Surrogate-model predictions

We ran surrogate r²SCAN+rVV10 on the hexagonal Zn(0001)/orthorhombic CsCuO(110) interface (remark: this method failed a lab check: work of separation) and found that its separation work is 0.34 J/m2. We ran surrogate r²SCAN+rVV10 on the tetragonal FePd(101)/orthorhombic Ta<sub>5</sub>B<sub>6</sub>(010) interface and found that its separation work is 5.02 J/m2. We ran surrogate r²SCAN+rVV10 on the cubic Laves phase ScNi<sub>2</sub>(110)/cubic CoSi<sub>2</sub>(111) interface and found that its separation work is 4.35 J/m2. We ran surrogate r²SCAN+rVV10 on Fddd TiSi2(010) on P63/mmc Co(10-10) and found that its separation work is 4.31 J/m2. We ran surrogate r²SCAN+rVV10 on the cubic V<sub>3</sub>Ge(110)/orthorhombic Ta<sub>5</sub>B<sub>6</sub>(010) interface and found that its separation work is 5.81 J/m2. We ran surrogate r²SCAN+rVV10 on the hexagonal Hf<sub>5</sub>Si<sub>3</sub>(0001)/fcc Ac(111) interface and found that its separation work is 2.42 J/m2. When the orthorhombic Cr<sub>3</sub>C<sub>2</sub>(001)/tetragonal WO<sub>3</sub>(001) interface is calculated with surrogate r²SCAN+rVV10 (remark: this method failed a lab check: work of separation), the separation work is 1.78 J/m2. We ran surrogate r²SCAN+rVV10 on the face-centered cubic Ni(110)/chalcopyrite CuInTe<sub>2</sub>(110) interface (remark: this method failed a lab check: work of separation) and found that its separation work is 2.35 J/m2.